Properties predicted by machine learning for known or invented materials (not first-principles results).

## (21̄1̄1) Au₈Sn surface (P3̄1m, #162)
ML-DFT-r2SCAN results
surface energy: 0.74 J/m2